Surrogate-model predictions

Q: What does ML-estimated HSE give for a pair made of C replacing Hf and Si replacing Hf (CHf–SiHf) in m-hafnia (remark: shallow levels aren't counted)?
A: The ε(2−/3−) − E_v is 4.89 eV.

Task: estimate the estimated HSE result for a pair made of Sc replacing Ge and Si replacing O (ScGe–SiO) in α-quartz germania (remark: shallow levels aren't counted).
Answer: ε(−/2−) − E_v 4.91 eV

Task: estimate the ML-estimated HSE result for Cd on Al's site next to Ge on Al's site in wurtzite AlN [P63mc] (remark: shallow levels aren't counted).
Answer: ε(+/0) − E_v 0.45 eV

Task: estimate the estimated HSE result for a pair made of P replacing N and Si replacing N (PN–SiN) in gallium nitride (GaN) (remark: shallow levels aren't counted).
Answer: ε(0/−) − E_v 1.83 eV

Q: What does ML-HSE give for a pair made of Fe replacing In and Ga replacing In (FeIn–GaIn) in bixbyite indium(III) oxide [Ia-3] (remark: shallow levels aren't counted)?
A: The ε(+/0) − E_v is 0.6 eV.

Q: What does ML-predicted HSE give for a pair made of substitutional O and substitutional Sc (OC–ScC) in diamond (carbon) (remark: shallow levels aren't counted)?
A: The ε(+/0) − E_v is 1.48 eV.

Task: estimate the ML-HSE result for Sr on Si's site next to Zr on Si's site in α-quartz SiO2 [P3221] (remark: shallow levels aren't counted).
Answer: ε(−/2−) − E_v 3.59 eV

Task: estimate the ML-estimated HSE result for Ga on P's site next to O on P's site in zinc-blende InP [F-43m] (remark: shallow levels aren't counted).
Answer: ε(2+/+) − E_v 0.25 eV

Task: estimate the ML-HSE result for La on Zr's site next to S on O's site in HfZrO4 [Pc] (an ordered alloy) (remark: shallow levels aren't counted).
Answer: ε(−/2−) − E_v 5.5 eV

Task: estimate the surrogate HSE result for a pair made of Cr replacing Si and Ge replacing Si (CrSi–GeSi) in 4H-silicon carbide (remark: shallow levels aren't counted).
Answer: ε(0/−) − E_v 2.35 eV

Task: estimate the ML-HSE result for a pair made of P replacing Zr and Ti replacing Zr (PZr–TiZr) in baddeleyite (zirconium dioxide) (remark: shallow levels aren't counted).
Answer: ε(+/0) − E_v 3.6 eV